Rough figures, taken from calculations and perturbed at random.

Modelling a Fe<sub>Ga</sub>-H<sub>i</sub> pair in wurtzite gallium nitride (P6<sub>3</sub>mc) with approximate HSE06, one finds that the transition level above valence band (+1/0) is about 1.53 eV.
Approximate HSE06 predicts the transition level above valence band (0/-2) for an Al<sub>Ti</sub>-Sc<sub>Ti</sub> pair in antiferrodistortive strontium titanate (remark: sensitive to the host's soft mode; the perfect host can distort, which the reference lacks; the host may rearrange around Al_Ti–Sc_Ti(0)) to be 0.55 eV.
For the transition level above valence band (+1/-1) for a P<sub>C</sub>-O<sub>i</sub> pair in 4H-silicon carbide (remark: P_C–O_i(+1) is lower with its parts further apart), the approximate HSE06 value is 1.69 eV.
Going by approximate HSE06, the transition level above valence band (+6/+4) for a C<sub>O</sub>-C<sub>O</sub> pair in monoclinic zirconia (remark: C_O–C_O(+6) may not be converged; a level of C_O–C_O may be missing) should be 1.57 eV.
The short answer is that the approximate PBE0 transition level above valence band (+2/0) for a H<sub>i</sub>-H<sub>i</sub> pair in bixbyite yttrium oxide is about 3.3 eV.
We consider a Ca<sub>Zr</sub>-N<sub>O</sub> pair in monoclinic zirconia (P2<sub>1</sub>/c), for which the approximate HSE06 transition level above valence band (+3/+2) is 1.1 eV.
In the case of a La<sub>Ca</sub>-F<sub>i</sub> pair in fluorite calcium fluoride, the transition level above valence band (+1/0) from approximate r2SCAN is -0.17 eV.
The approximate r2SCAN data give the transition level above valence band (+3/+2) for a N<sub>O</sub>-N<sub>O</sub> pair in InGaZnO<sub>4</sub> (IGZO) (P2/m, atomically ordered alloy) (remark: N_O–N_O(+3) may not be converged) as about 1.03 eV.
Method: approximate HSE06; property: transition level above valence band (-1/-2); structure: a Mg<sub>Al</sub>-V<sub>N</sub> pair in wurtzite aluminum nitride (P6<sub>3</sub>mc); value: 5.8 eV.
Turning to a B<sub>Mg</sub>-Ga<sub>Mg</sub> pair in MgO (magnesium oxide) (Fm-3m) (remark: B_Mg–Ga_Mg(-2) has rearranged away from the named sites), the approximate HSE06 transition level above valence band (0/-2) amounts to about 6.0 eV.
Estimated transition level above valence band (-3/-4) for a W<sub>Hf</sub>-Y<sub>Zr</sub> pair in ordered Hf<sub>0.5</sub>Zr<sub>0.5</sub>O<sub>2</sub> (Pc, atomically ordered alloy) (remark: some electrons of W_Hf–Y_Zr(-4) may be the host's own) (approximate r2SCAN): 4.9 eV.
The entry for a N<sub>B</sub>-Si<sub>B</sub> pair in hexagonal boron nitride records the approximate HSE06 transition level above valence band (+2/+1) as about 1.05 eV.
For a V<sub>Mo</sub>-V<sub>Mo</sub> pair in 2H-molybdenum disulfide (P6<sub>3</sub>/mmc) (remark: v_Mo–v_Mo(-3) may not be converged; v_Mo–v_Mo can rearrange into a lower defect), we find the approximate r2SCAN transition level above valence band (-2/-3) to be 0.70 eV.
Approximate r2SCAN puts the transition level above valence band (-1/-2) for a Zr<sub>Y</sub>-O<sub>i</sub> pair in C-type yttrium oxide at 5.22 eV.
System: a V<sub>Ga</sub>-H<sub>i</sub> pair in ZB gallium arsenide (remark: v_Ga–H_i can rearrange into a lower defect); functional: approximate HSE06; transition level above valence band (-1/-2): 0.38 eV.
In the approximate HSE06 description of an As<sub>N</sub>-C<sub>N</sub> pair in wurtzite gallium nitride, the transition level above valence band (+1/0) is 1.0 eV.
The approximate r2SCAN number for the transition level above valence band (0/-2) of a V<sub>O</sub> center in corundum (alumina) is about 6.93 eV.
Note that the approximate r2SCAN transition level above valence band (0/-2) for C on O's site next to Mg on Hf's site in monoclinic HfO2 (P21/c) is about 2.95 eV.
